Machine-learning estimates, not calculations

Crystal & Symmetry & Case & Method & Remark & Result \\
\hline
alpha-quartz GeO$_2$ & P3$_1$21, No. 152 & F-Cd pair (F$_\text{O}$–Cd$_\text{Ge}$) & ML-estimated DFT-HSE06 & - & binding energy (Cd$_\text{Ge}^{2-}$ + F$_\text{O}^{+}$ -> (Cd$_\text{Ge}$–F$_\text{O}$)$^{-}$, isolated defects minus complex) 2.82 eV \\
4H-SiC & - & F-vacancy pair (F$_\text{i}$–V$_\text{C}$) & ML-estimated DFT-HSE06 & shallow levels aren't counted & ε(+/0) − E$_v$ 1.92 eV \\
In2O3 & Ia-3 & C migration by the interstitial mechanism, bixbyite, charge -2 & estimated DFT-r2SCAN & - & migration barrier 1.93 eV \\
alpha-Al$_2$O$_3$ & R-3c, No. 167 & Sn-Ca pair (Sn$_\text{Al}$–Ca$_\text{Al}$) & estimated DFT-HSE06 & - & binding energy (Ca$_\text{Al}^{0}$ + Sn$_\text{Al}^{+}$ -> (Ca$_\text{Al}$–Sn$_\text{Al}$)$^{+}$, isolated defects minus complex) 0.29 eV \\
garnet Y$_3$Al$_5$O$_{12}$ & - & Cl–vacancy pair moving on the O sublattice, +1 charge state & surrogate DFT-r2SCAN & - & migration barrier 3.59 eV \\
Sc2O3 & Ia-3 & vanadium migration by the interstitial mechanism, bixbyite, charge +3 & ML-estimated DFT-r2SCAN & - & migration barrier 1.84 eV \\
zinc-blende Si$_{0.5}$Ge$_{0.5}$ & F-43m, No. 216 & O-La pair (O$_\text{i}$–La$_\text{Si}$), long-range-ordered alloy & estimated DFT-HSE06 & - & binding energy (neutral pair from neutral constituents, isolated defects minus complex) 0.51 eV \\
cubic ZnS & - & Cl-Cl pair (Cl$_\text{S}$–Cl$_\text{S}$) & surrogate DFT-HSE06 & - & binding energy (neutral pair from neutral constituents, isolated defects minus complex) 0 eV \\
rhombohedral perovskite LaAlO$_3$ & - & Ti-Ba pair (Ti$_\text{Al}$–Ba$_\text{La}$) & estimated DFT-HSE06 & shallow levels aren't counted & ε(0/-) − E$_v$ 4.19 eV \\
monoclinic HfO2 & P21/c & Ta on Hf's site next to interstitial vanadium (V, which isn't a vacancy) & surrogate DFT-HSE06 & shallow levels aren't counted & ε(0/-) − E$_v$ 4.84 eV \\
InP & F-43m & W migration by the interstitial mechanism, zinc-blende, charge 0 & surrogate DFT-r2SCAN & - & migration barrier 1.08 eV \\
molybdenite (MoS$_2$) & P6$_3$/mmc, No. 194 & Sc-Ca pair (Sc$_\text{Mo}$–Ca$_\text{Mo}$) & ML-predicted DFT-HSE06 & - & binding energy (Fermi energy at the valence band edge, isolated defects minus complex) 0.94 eV \\
quartz (SiO$_2$) & P3$_2$21, No. 154 & Cu-Nb pair (Cu$_\text{i}$–Nb$_\text{Si}$) & ML-predicted DFT-HSE06 & - & binding energy (Nb$_\text{Si}^{+}$ + Cu$_\text{i}^{2+}$ -> (Nb$_\text{Si}$–Cu$_\text{i}$)$^{3+}$, isolated defects minus complex) -1.35 eV \\
cassiterite (SnO$_2$) & - & Si-Ca pair (Si$_\text{O}$–Ca$_\text{Sn}$) & ML-estimated DFT-HSE06 & shallow levels aren't counted & ε(2+/0) − E$_v$ 2.4 eV \\
zinc-blende GaAs & F-43m, No. 216 & Si-Nb pair (Si$_\text{As}$–Nb$_\text{Ga}$) & ML-estimated DFT-HSE06 & shallow levels aren't counted & ε(0/-) − E$_v$ 1.12 eV \\
cuprite Cu$_2$O & - & Hf interstitial migration, +2 charge state & ML-estimated DFT-HSE06 & - & migration barrier 0.99 eV \\
rock-salt MgO & - & Cr-Na pair (Cr$_\text{i}$–Na$_\text{Mg}$) & surrogate DFT-HSE06 & shallow levels aren't counted & ε(+/0) − E$_v$ 3.58 eV \\
monoclinic ZrO$_2$ & P2$_1$/c, No. 14 & Mn-Ca pair (Mn$_\text{Zr}$–Ca$_\text{Zr}$) & ML-estimated DFT-HSE06 & shallow levels aren't counted & ε(-/2-) − E$_v$ 1.52 eV \\
wurtzite AlN & - & Fe interstitial migration, +3 charge state & estimated DFT-r2SCAN & - & migration barrier 2.13 eV \\
diamond cubic Si & - & vanadium interstitial adjacent to Li at a substitutional site & ML-predicted DFT-HSE06 & - & binding energy (Fermi energy at the conduction band edge, isolated defects minus complex) 1.75 eV \\
diamond (C) & - & Cr-Au pair (Cr$_\text{C}$–Au$_\text{C}$) & estimated DFT-HSE06 & - & binding energy (Fermi energy at mid-gap, isolated defects minus complex) 4.95 eV \\
wurtzite BeO & - & P–vacancy pair moving on the O sublattice, +1 charge state & estimated DFT-r2SCAN & - & migration barrier 3.04 eV \\
ordered Hf$_{0.5}$Zr$_{0.5}$O$_2$ & Pc, No. 7 & F-As pair (F$_\text{i}$–As$_\text{Zr}$), long-range-ordered alloy & surrogate DFT-HSE06 & - & binding energy (neutral pair from neutral constituents, isolated defects minus complex) 3.07 eV \\
wurtzite ZnO & P63mc & Mn on Zn's site next to interstitial Mn & ML-estimated DFT-HSE06 & - & binding energy (Mn$_\text{Zn}^{+}$ + Mn$_\text{i}^{3+}$ -> (Mn$_\text{Zn}$–Mn$_\text{i}$)$^{4+}$, isolated defects minus complex) -0.39 eV \\